* tetragonal Hf5SnSb2(110) surface (I4/mcm, tetragonal): ML-r2SCAN+rVV10 surface energy per unit area 1.69 J m⁻²
* monoclinic Mg3ZnSc8Se16(10-1) surface (P2/m, monoclinic): ML-r2SCAN+rVV10 surface energy per unit area 0.63 J m⁻²
* monoclinic YScNi(001) surface (C2/m, monoclinic): ML-DFT-r2SCAN surface energy per unit area 1.02 J m⁻²
* monoclinic MgScO(AsO4) (C2/c, monoclinic), (100) face: ML-DFT-r2SCAN surface energy per unit area 0.70 J m⁻²
* rhombohedral La2ThB6C3(0001) surface (R-3m, rhombohedral): ML-DFT-r2SCAN surface energy per unit area 1.47 J m⁻²
* monoclinic AlAuSe2(001) surface (P2/m, monoclinic): ML-r2SCAN+rVV10 surface energy per unit area 0.17 J m⁻²
* orthorhombic HfSi2(010) surface (Cmcm, orthorhombic): ML-DFT-r2SCAN surface energy per unit area 1.82 J m⁻²
* orthorhombic CuAu2TaTe4(100) surface (Pma2, orthorhombic): ML-r2SCAN+rVV10 surface energy per unit area 0.39 J m⁻²
* Rb6TaNbSe8 (P-3m1), (01-14) surface: ML-r2SCAN+rVV10 surface energy per unit area 0.28 J m⁻²
* RaFAuGe2 (P4/nmm), (001) surface: ML-DFT-r2SCAN surface energy per unit area 0.57 J m⁻²
* rhombohedral Cd5Se4S(11-20) surface (R3m, rhombohedral): ML-DFT-r2SCAN surface energy per unit area 0.36 J m⁻²
* tetragonal BaSrMo2O8(116) surface (I-4m2, tetragonal): ML-DFT-r2SCAN surface energy per unit area 0.41 J m⁻²
* C6H14P4 (C2/c), (11-1) surface: ML-r2SCAN+rVV10 surface energy per unit area 0.12 J m⁻²
* RuN (Ibam), (010) surface: ML-DFT-r2SCAN surface energy per unit area 1.51 J m⁻²
* Y3Te2S2 (C2/m), (401) surface: ML-r2SCAN+rVV10 surface energy per unit area 0.59 J m⁻²
* ScAlMg2 (Fm-3m), (331) surface: ML-r2SCAN+rVV10 surface energy per unit area 1.20 J m⁻²
* cubic ZrZn2(111) surface (Fd-3m, cubic): ML-DFT-r2SCAN surface energy per unit area 1.70 J m⁻²
* orthorhombic Mg4InPSe4(310) surface (Cmc2_1, orthorhombic): ML-r2SCAN+rVV10 surface energy per unit area 0.64 J m⁻²
* monoclinic Zn3BeSi2O8(100) surface (C2, monoclinic): ML-DFT-r2SCAN surface energy per unit area 1.06 J m⁻²
* tetragonal ZrNiPt2(101) surface (P4/mmm, tetragonal): ML-DFT-r2SCAN surface energy per unit area 2.25 J m⁻²
* Yb6Ga3Si7 (P-6), (21-30) surface: ML-DFT-r2SCAN surface energy per unit area 1.14 J m⁻²
* orthorhombic CuSnO3(001) surface (Pmma, orthorhombic): ML-r2SCAN+rVV10 surface energy per unit area 0.47 J m⁻²
* orthorhombic CoRhZn2(021) surface (Pmmn, orthorhombic): ML-DFT-r2SCAN surface energy per unit area 1.62 J m⁻²
* triclinic CdNiSi2O6(120) surface (P-1, triclinic): ML-r2SCAN+U surface energy per unit area 0.95 J m⁻²